# ML estimates for known or invented materials

Crystal  Method  Remark  Predicted Tauc gap [eV]
amorphous Si54Co29Sr17 oxide  ML-r²SCAN with HSE06's shift  a learned potential made the glass; this method failed a lab check  4.44